It is known that Sc0.7Y0.3H1.92 has an ML-estimated highest optical phonon frequency of 1200 cm⁻¹. It is known that Ba3B2S6 has an ML-estimated band-gap energy of 3.5 eV. It is known that Ta1.4Nb0.6O5 has an ML-estimated Poisson's ratio σ of 0.32. It is known that GaO2 has an ML-estimated energy of formation of -1.73 eV per atom. It is known that SrH4SO6 has an ML-estimated Poisson's ratio σ of 0.33. It is known that Rb3CeH6 has an ML-estimated melting temperature of 1054 K. It is known that BaH2C6SO4 has an ML-estimated mean atomic volume of 12.80 Å³. It is known that Yb2.76Er0.24TaO7 has an ML-estimated Young's modulus of 185 GPa.